Surrogate-model predictions

P63/mmc RhTe(10-10) on P6/mmm SrPd5(10-10) by ML-predicted r²SCAN+rVV10 => separation work 2.12 J/m2
orthorhombic MgGeN₂(100) grown on tetragonal GeO₂(110) by ML-predicted r²SCAN+rVV10 => separation work 1.29 J/m2
tetragonal MoSi₂(001) grown on cubic ZnS(100) by ML-predicted r²SCAN+rVV10 (remark: this method failed a lab check: work of separation) => separation work 1.04 J/m2
cubic Li₂S(110) grown on orthorhombic LaCrO₃(100) by ML-predicted r²SCAN+rVV10 => separation work 1.68 J/m2
monoclinic ZrSe₃(001) grown on tetragonal CaHCl(001) by ML-predicted r²SCAN+rVV10 => separation work 0.24 J/m2
Hf(0001) on ReB2(11−20) (rhenium diboride structure) by ML-predicted r²SCAN+rVV10 (remark: this method has passed no lab check, and failed one on pairs that react) => ideal work of separation (W_sep) 5.36 J/m2
Au(001) bonded to Al₂O₃(100) (β-gallia type) by ML-predicted r²SCAN+rVV10 (remark: this method failed a lab check: a work of adhesion's change between two substrates) => ideal work of separation (W_sep) 0.54 J/m2
cubic BeTe(111)B grown on hexagonal ZnS(0001)A by ML-predicted r²SCAN+rVV10 => separation work 2.07 J/m2
F-43m GaAs(110) on P3121 BeF2(10-11) by ML-predicted r²SCAN+rVV10 => separation work 0.32 J/m2
cubic BaTe(100) grown on tetragonal Y₂Ge₂O₇(001) by ML-predicted r²SCAN+rVV10 => separation work 0.85 J/m2
orthorhombic Ga(100) grown on orthorhombic TiSi(001) by ML-predicted r²SCAN+rVV10 => separation work 1.95 J/m2
La(001) on Ti-ended Ti3AlC2(0001) (312 MAX structure) by ML-predicted r²SCAN+rVV10 (remark: this method has passed no lab check, and failed one on pairs that react) => ideal work of separation (W_sep) 2.44 J/m2
rhombohedral NaInSe₂(11-20) grown on tetragonal AgInS₂(110) by ML-predicted r²SCAN+rVV10 => separation work 0.86 J/m2
cubic Ag(100) grown on tetragonal Ti₄O₅(101) by ML-predicted r²SCAN+rVV10 => separation work 2.2 J/m2
trigonal Ti₃O(0001) grown on cubic Yb(100) by ML-predicted r²SCAN+rVV10 => separation work 2.36 J/m2
cubic ZnTe(100) grown on cubic RbCaF₃(100) by ML-predicted r²SCAN+rVV10 => separation work 0.58 J/m2
cubic Co(111) grown on orthorhombic Ag₃PS₄(010) by ML-predicted r²SCAN+rVV10 (remark: this method failed a lab check: work of separation) => separation work 1.74 J/m2
monoclinic Cu₂SnS₃(010) grown on rhombohedral NaLuS₂(10-14) by ML-predicted r²SCAN+rVV10 => separation work 0.78 J/m2
orthorhombic RuB₂(110) grown on orthorhombic TaNi₃(010) by ML-predicted r²SCAN+rVV10 => separation work 4.52 J/m2
cubic CuAu₃(110) grown on cubic CoAl₂O₄(110) by ML-predicted r²SCAN+rVV10 (remark: this method failed a lab check: work of separation) => separation work 1.53 J/m2
P42/mnm SnO2(100) on Fm-3m Li3Sb(111) by ML-predicted r²SCAN+rVV10 => separation work 1.36 J/m2
rhombohedral GaF₃(0001) grown on trigonal SiO₂(10-10) by ML-predicted r²SCAN+rVV10 => separation work 1.98 J/m2
cubic Cu(100) grown on hexagonal Mo₂GaC(0001) by ML-predicted r²SCAN+rVV10 => separation work 4.43 J/m2
Mg(0001) bonded to rock salt-structured NaCl(001) by ML-predicted r²SCAN+rVV10 (remark: this method failed a lab check: a work of adhesion's change between two substrates) => ideal work of separation (W_sep) 0.2 J/m2